Rough figures, taken from calculations and perturbed at random

approximate hybrid DFT (HSE06) gives an Al–Al defect pair (AlHf–AlHf) in ordered Hf<sub>0.5</sub>Zr<sub>0.5</sub>O<sub>2</sub> in Pc, #7 (an ordered alloy) (remark: the host may rearrange around Al_Hf–Al_Hf(0)) a trap level E<sub>t</sub> − E<sub>v</sub> (0/2−) of 2.3 eV. approximate hybrid DFT (HSE06) gives a Mg–Mg defect pair (MgAl–MgAl) in α-aluminium oxide in R-3c, #167 a trap level E<sub>t</sub> − E<sub>v</sub> (1−/2−) of 1.37 eV.